A fitted model's guesses.

compound; symmetry; theory; cohesive energy per atom [eV per atom]
In₅Pt₂Si₃Sn₂Ti₃; P4/nmm, No. 129; ML-r²SCAN; 4.2